# Predictions of a model fitted to DFT for real and hypothetical materials (not calculations)

Task: estimate the ML-r²SCAN result for AgIn3 in Pm-3m.
Answer: resistivity at 300 K 11.1 μΩ cm

Q: What does ML-r2SCAN+rVV10 give for Mo(110) on Ta2O5(111) (B-type pentoxide structure) (remark: this method failed a lab check)?
A: The work of separation is 1.87 J/m².

Task: estimate the ML-r2SCAN, from the Fermi surface result for ZrTaNi6 in P-6m2.
Answer: mean plasma frequency 3.20 eV

Task: estimate the ML-r²SCAN result for AlCs2SnS6 in C2/c.
Answer: energy of formation -0.99 eV per atom

Task: estimate the ML model of the study of adsorption in HSE06+D4 (starting from r2SCAN's structures) result for the (102) surface of SnGe2Si in I-42d.
Answer: adsorption energy of O by HSE06+D4 -0.52 eV

Task: estimate the ML-r²SCAN result for amorphous Co65Si22P9Cu4 (remark: a learned potential made the glass; the modulus is about 15% above a fully relaxed glass's).
Answer: Young's modulus 177 GPa

Task: estimate the ML-HSE result for the (201) surface plane of TaI4 (tantalum tetraiodide) in C2/m (from the bulk band edges).
Answer: ionization potential 6.05 eV

Task: estimate the ML-r²SCAN result for crystalline Hf3TaC4 on amorphous Al2O3 with 7 O/nm² between them (remark: a learned potential made the glass).
Answer: unrelaxed work of separation 1.79 J/m²